Estimates for ideal, clean interfaces

Task: estimate the ML-predicted r²SCAN+rVV10 result for monoclinic Nb2Se3(10-1) grown on orthorhombic LaInO3(001) (remark: this method failed a lab check: work of separation).
Answer: work of interfacial separation 0.8 J/m2

Task: estimate the ML-predicted r²SCAN+rVV10 result for hexagonal Nb3Se4(11-20) grown on tetragonal BaHI(001) (remark: this method failed a lab check: work of separation).
Answer: work of interfacial separation 0.2 J/m2

Task: estimate the ML-predicted r²SCAN+rVV10 result for B2 ThTe(110) grown on tetragonal SnO2(110) (remark: this method failed a lab check: work of separation).
Answer: work of interfacial separation 2.6 J/m2

Q: What does ML-predicted r²SCAN+rVV10 give for a film of Cr(110) on LaPO4(010) (remark: this method failed a lab check: a work of adhesion's change between two substrates)?
A: The work of separation (WoS) is 0.8 J/m2.

Q: What does ML-predicted r²SCAN+rVV10 give for monoclinic Ni5Ge3(100) grown on tetragonal InGaSb2(100) [zincblende (110)] (remark: this method failed a lab check: work of separation)?
A: The work of interfacial separation is 1.9 J/m2.

Q: What does ML-predicted r²SCAN+rVV10 give for tetragonal BaNb4O6(100) grown on tetragonal TaRu(110)?
A: The work of interfacial separation is 4 J/m2.

Q: What does ML-predicted r²SCAN+rVV10 give for B2 SmRh(110) grown on rhombohedral MoB2(10-11)?
A: The work of interfacial separation is 3.6 J/m2.

Q: What does ML-predicted r²SCAN+rVV10 give for hexagonal VB2(10-11) grown on B3 AlSb(110) (remark: this method failed a lab check: work of separation)?
A: The work of interfacial separation is 1.3 J/m2.